Machine-learning estimates for known or invented materials (not calculations).

Crystal; Symmetry; Functional; Result
GdZn4; P4/mbm; ML-r2SCAN; minimum plasma energy ħω_p 4.10 eV
MoVB2; Amm2, no. 38; ML-r2SCAN; ΔHf (incl. SOC) -0.69 eV atom⁻¹
Sr2K2Si2O7; P-31m, no. 162; ML-HSE06; estimated band gap in the presence of spin-orbit coupling 6.10 eV
In4PdCuZn2; P-6m2; ML-r2SCAN+rVV10; Q_LSP (−ε′/ε″) at 633 nm 0.90